Machine-learning estimates, not calculations

| Compound | Space group | System | Method | Remark | Result |
|---|---|---|---|---|---|
| monoclinic hafnium oxide | P21/c | Te(O)–Li(Hf) center | estimated HSE06 | shallow levels aren't counted | trap level Et − Ev (+1/−1) 2.51 eV |
| wurtzite ZnO | P63mc | S on O's site next to interstitial Ni | surrogate HSE06 | shallow levels aren't counted | trap level Et − Ev (+1/0) 2.27 eV |
| corundum (alumina) | - | Ta(Al)–Mg(Al) center | estimated HSE06 | shallow levels aren't counted | trap level Et − Ev (−2/−3) 7.86 eV |
| h-boron nitride | P63/mmc | Ni(B)–N(B) center | ML-predicted HSE06 | shallow levels aren't counted | trap level Et − Ev (+1/0) 1.48 eV |
| baddeleyite (zirconia) | - | In(Zr)–Al(Zr) center | ML-HSE06 | shallow levels aren't counted | trap level Et − Ev (0/−2) 1.51 eV |
| 3C-silicon carbide | - | O(Si)–Al(Si) center | ML-predicted HSE06 | shallow levels aren't counted | trap level Et − Ev (0/−1) 1.72 eV |
| wurtzite gallium nitride | - | Si(N)–Lu(Ga) center | ML-estimated HSE06 | shallow levels aren't counted | trap level Et − Ev (0/−1) 1.75 eV |
| beta-silicon nitride | - | Be(i)–C(Si) center | ML-estimated HSE06 | shallow levels aren't counted | trap level Et − Ev (+1/0) 2.41 eV |